Rough figures, taken from calculations and perturbed at random.

For the shift in the Schottky barrier for electrons for P for Si in plane 2 (site 3, with 1 Ti, 2 Ge and 2 Si as neighbours) at a contact of amorphous Ti0.62(Si,Ge)0.38 on Si0.5Ge0.5, sample 2, the approximate r2SCAN (VASP, relaxed, k points: 4) value is about -0.12 eV.
In approximate r2SCAN (VASP, relaxed, k points: 4), the shift in the Schottky barrier for electrons associated with an amorphous Ti<sub>0.50</sub>Si<sub>0.50</sub> contact on Si (sample 17) with As at void site 3 of the film, next to 4 Ti and 4 Si atoms is 0.1 eV.
The short answer is that the approximate HSE06 (VASP, unrelaxed) shift in the Schottky barrier for electrons for Al substituting for Si in atomic layer 1 of the interface between amorphous Ti<sub>0.50</sub>Si<sub>0.50</sub> and Si (site 1, coordinated by 1 Ti and 4 Si, sample 23) is about 0.3 eV.
For the shift in the Schottky barrier for electrons of As for Si in plane 5 (site 1, with 4 Si as neighbours) at a contact of amorphous Ti0.50Si0.50 on Si, wide sample 1, approximate r2SCAN (VASP, unrelaxed) yields about -0.32 eV.
Evaluating the shift in the Schottky barrier for electrons for indium replacing silicon at site 1 (surrounded by 2 Ge and 2 Si) in atomic layer 3 of sample 9 of an amorphous Ti<sub>0.50</sub>(Si,Ge)0.50 contact on Si<sub>0.5</sub>Ge<sub>0.5</sub> with approximate HSE06 + SOC gives about 0.5 eV.
The predicted shift in the Schottky barrier for electrons for the Ge-site S impurity in an a-Ti<sub>0.50</sub>(Si,Ge)0.50 film contacting Si<sub>0.5</sub>Ge<sub>0.5</sub> (site 1 of sample 13, coordination shell of 5 Ti and 1 Ge), using approximate r2SCAN (VASP, relaxed), is 0.08 eV.
For the shift in the Schottky barrier for electrons of wide sample 3 of the contact of amorphous Ti<sub>0.50</sub>(Si,Ge)0.50 on Si<sub>0.5</sub>Ge<sub>0.5</sub> with Ge replaced by S at plane 4, site 5 (1 Ge and 3 Si neighbours), approximate r2SCAN (Ansatz, unrelaxed) yields about -0.53 eV.
Applied to Al in a void of the film (site 1, with 1 Ti, 2 Ge and 1 Si as neighbours) at a contact of amorphous Ti0.50(Si,Ge)0.50 on Si0.5Ge0.5, sample 11, approximate HSE06 + SOC gives the shift in the Schottky barrier for electrons as 0.03 eV.
Density functional theory with approximate r2SCAN (VASP, relaxed, k points: 3) puts the shift in the Schottky barrier for electrons for wide sample 3 of the contact of amorphous Ti<sub>0.50</sub>(Si,Ge)0.50 on Si<sub>0.5</sub>Ge<sub>0.5</sub> with Ge replaced by Ga at plane 5, site 5 (3 Ge and 1 Si neighbours) at 0.24 eV.
For a system consisting of substitutional P on Ge site 4 of plane 4, with 1 Ge and 3 Si nearest neighbors, in sample 2 of an amorphous Ti<sub>0.33</sub>(Si,Ge)0.67 contact to Si<sub>0.5</sub>Ge<sub>0.5</sub>, the approximate HSE06 + SOC shift in the Schottky barrier for electrons is about -1.04 eV.
